Estimated by a model fitted to DFT

4H-carborundum, Ga–Te defect pair (Ga_C–Te_C) by ML-predicted hybrid DFT (HSE06) (remark: shallow levels aren't counted) => (1+/2+) CTL above the VBM 0.63 eV
polar orthorhombic hafnium dioxide (Pca21, #29), Mg–O defect pair (Mg_Hf–O_i) by ML-predicted hybrid DFT (HSE06) (remark: shallow levels aren't counted) => (4-/2-) CTL above the VBM 2.72 eV
α-quartz SiO2 (P3221), Mg on Si's site next to interstitial Cu by surrogate hybrid DFT (HSE06) (remark: shallow levels aren't counted) => (1-/0) CTL above the VBM 2.83 eV
theta-aluminium oxide, K–Mg defect pair (K_Al–Mg_Al) by estimated hybrid DFT (HSE06) (remark: shallow levels aren't counted) => (1+/2+) CTL above the VBM 0.12 eV